Estimates for ideal, clean interfaces

- Au(001)/MoN(10−11) interface: surrogate r²SCAN+rVV10 (remark: this method has passed no lab check, and failed one on pairs that react) interfacial cleavage energy 2.55 J/m2
- RuAl(110)/MoB2(01−12) interface: surrogate r²SCAN+rVV10 (remark: this method has passed no lab check, and failed one on pairs that react) interfacial cleavage energy 3.94 J/m2
- LaZn5(11-21) on CrO2(110): surrogate r²SCAN+rVV10 work of separation (WoS) 2.35 J/m2
- Ca(001)/HfSiO4(100) interface: surrogate r²SCAN+rVV10 (remark: this method failed a lab check: a work of adhesion's change between two substrates) interfacial cleavage energy 1.26 J/m2
- Dy(0001) on CoGe(100): surrogate r²SCAN+rVV10 work of separation (WoS) 3.47 J/m2
- P63/mmc Tc(0001) on Pnma PtGe(101): surrogate r²SCAN+rVV10 work of separation (WoS) 3.63 J/m2
- Al(110) on Er(10-11): surrogate r²SCAN+rVV10 work of separation (WoS) 2.67 J/m2
- PbI2(0001) on cubic C(111): surrogate r²SCAN+rVV10 work of separation (WoS) 0.54 J/m2
- PrH2(110) on PaIr3(110): surrogate r²SCAN+rVV10 work of separation (WoS) 3.78 J/m2
- CuAu(101)/Ga-terminated Ti2GaC(0001) interface: surrogate r²SCAN+rVV10 (remark: this method has passed no lab check, and failed one on pairs that react) interfacial cleavage energy 2.65 J/m2
- R-3m RbYS2(0001) on I4/m Ga2Te5(100): surrogate r²SCAN+rVV10 work of separation (WoS) 0.29 J/m2
- LaBi(100) on MoSi2(101): surrogate r²SCAN+rVV10 work of separation (WoS) 1.56 J/m2
- Nb5B6(010) on ZrN(100): surrogate r²SCAN+rVV10 work of separation (WoS) 5.53 J/m2
- Ir3Ge7(100) on cubic ZnS(100): surrogate r²SCAN+rVV10 (remark: this method failed a lab check: work of separation) work of separation (WoS) 1.07 J/m2
- Fd-3m MgIn2S4(100) on I4/mmm SrO2(001): surrogate r²SCAN+rVV10 work of separation (WoS) 0.32 J/m2
- Pm-3m YMg(100) on Fm-3m PbS(100): surrogate r²SCAN+rVV10 (remark: this method failed a lab check: work of separation) work of separation (WoS) 2.73 J/m2
- 1T'-MoTe2(001) on Ca2Ge(100): surrogate r²SCAN+rVV10 (remark: this method failed a lab check: work of separation) work of separation (WoS) 0.77 J/m2
- Ga3PO7(11-20) on RbCl(100): surrogate r²SCAN+rVV10 work of separation (WoS) 1.17 J/m2
- MgSc2S4(100) on ZnGeN2(010): surrogate r²SCAN+rVV10 work of separation (WoS) 1.34 J/m2
- Sc2Si2O7(110) on GaSe(0001) (P63/mmc): surrogate r²SCAN+rVV10 work of separation (WoS) 0.31 J/m2
- PtIn2(110) on TiB2(0001): surrogate r²SCAN+rVV10 work of separation (WoS) 3.6 J/m2
- MnGa(001) on Ba2HfS4(001): surrogate r²SCAN+rVV10 (remark: this method failed a lab check: work of separation) work of separation (WoS) 1.1 J/m2
- NbAs2(001) on ZrB2(0001): surrogate r²SCAN+rVV10 work of separation (WoS) 3.89 J/m2
- LuMg(100) on Ti3O(10-11): surrogate r²SCAN+rVV10 work of separation (WoS) 2.81 J/m2
- Nb(110) on YB2(10-11): surrogate r²SCAN+rVV10 work of separation (WoS) 3.54 J/m2
- ZnTe(110) on rhombohedral Al2O3(01-12): surrogate r²SCAN+rVV10 work of separation (WoS) 0.29 J/m2
- Fd-3m ZrW2(110) on Pm-3m PrHg(110): surrogate r²SCAN+rVV10 work of separation (WoS) 3.09 J/m2
- BaPd(010) on HfPdSn(110): surrogate r²SCAN+rVV10 (remark: this method failed a lab check: work of separation) work of separation (WoS) 1.78 J/m2
- RhTe(10-10) on Ni3Si(110): surrogate r²SCAN+rVV10 work of separation (WoS) 2.38 J/m2
- HgI2(001) on Ca4Sb2O(001): surrogate r²SCAN+rVV10 work of separation (WoS) 0.45 J/m2
- Cd(0001) on GdTaO4(001): surrogate r²SCAN+rVV10 (remark: this method failed a lab check: work of separation) work of separation (WoS) 0.47 J/m2
- Pm-3m Cu3Au(100) on R-3m CaCN2(01-12): surrogate r²SCAN+rVV10 (remark: this method failed a lab check: work of separation) work of separation (WoS) 0.88 J/m2